Learned estimates of DFT results for materials that may not exist (not simulated directly)

When YVO3 (Pnma) is calculated with ML-r2SCAN+U (remark: without LO-TO splitting), the highest-frequency Γ mode without LO–TO splitting is 668 1/cm.
When Br₆K₂Np (#8) is calculated with ML-r2SCAN+rVV10 (remark: without LO-TO splitting), the highest-frequency Γ mode without LO–TO splitting is 203 1/cm.
We ran ML-r²SCAN on Ho2HfO5 (Pnma) (remark: without LO-TO splitting) and found that its highest-frequency Γ mode without LO–TO splitting is 760 1/cm.
We ran ML-r²SCAN on MgO₆PtSr₃ (#167) (remark: without LO-TO splitting) and found that its highest-frequency Γ mode without LO–TO splitting is 631 1/cm.
When MgNiZrO4 (P4/nmm) is calculated with ML-r2SCAN+U (remark: without LO-TO splitting), the highest-frequency Γ mode without LO–TO splitting is 743 1/cm.
We ran ML-r²SCAN on Be₉Ge₅Ni₆Tm₃V₆ (#115) (remark: without LO-TO splitting) and found that its highest-frequency Γ mode without LO–TO splitting is 590 1/cm.
When BiYO3 (P21/c) is calculated with ML-r²SCAN (remark: without LO-TO splitting), the highest-frequency Γ mode without LO–TO splitting is 611 1/cm.
When Li2MnSnO4 (I-4m2) is calculated with ML-r2SCAN+U (remark: without LO-TO splitting), the highest-frequency Γ mode without LO–TO splitting is 611 1/cm.
When Mg₅Na₂O₁₆P₄ (#2) is calculated with ML-r²SCAN (remark: without LO-TO splitting), the highest-frequency Γ mode without LO–TO splitting is 1169 1/cm.
When Ti3Zn (P63/mmc) is calculated with ML-r²SCAN (remark: without LO-TO splitting), the highest-frequency Γ mode without LO–TO splitting is 274 1/cm.
When PdNi5O12 (P1) is calculated with ML-r2SCAN+U (remark: without LO-TO splitting), the highest-frequency Γ mode without LO–TO splitting is 683 1/cm.
When GeIn₂Te (#122) is calculated with ML-r2SCAN+rVV10 (remark: without LO-TO splitting), the highest-frequency Γ mode without LO–TO splitting is 244 1/cm.
When CrU(PO4)2F2 (P21) is calculated with ML-r2SCAN+U (remark: without LO-TO splitting), the highest-frequency Γ mode without LO–TO splitting is 1188 1/cm.
We ran ML-r²SCAN on CeO₁₆Th₆Ti (#147) (remark: without LO-TO splitting) and found that its highest-frequency Γ mode without LO–TO splitting is 660 1/cm.
We ran ML-r²SCAN on BCaNPd (#129) (remark: without LO-TO splitting) and found that its highest-frequency Γ mode without LO–TO splitting is 1393 1/cm.
We ran ML-r2SCAN+rVV10 on Ge₄InKSe₁₀ (#82) (remark: without LO-TO splitting) and found that its highest-frequency Γ mode without LO–TO splitting is 309 1/cm.